Within ML-r²SCAN, CaTiF6 (R3) (remark: without LO-TO splitting) is found to have an ω<sub>max</sub>(Γ) of 663 cm⁻¹.

monolayer Bi2Te3 on Bi(0001) was studied in ML-r2SCAN+rVV10 with HSE06 band edges (remark: this method failed a lab check), where its n-type barrier height equals -0.73 eV.

Within ML-r2SCAN+rVV10, a tetragonal TaO<sub>2</sub> (110)/cubic LuRh<sub>2</sub> (111) stack (remark: this method failed a lab check) is found to have a work of separation W<sub>sep</sub> of 2.88 J m-2.

Within ML-HSE06 + SOC, a Ge<sub>0.28125</sub>Si<sub>0.71875</sub>/Si<sub>0.34375</sub>Ge<sub>0.625</sub>Sn<sub>0.03125</sub> heterostructure (substrate: Si<sub>0.25</sub>Ge<sub>0.75</sub>(001)) (remark: this method failed a lab check) is found to have a conduction band discontinuity ΔE<sub>c</sub> (positive if higher in Si<sub>0.34375</sub>Ge<sub>0.625</sub>Sn<sub>0.03125</sub>) of 0.42 eV.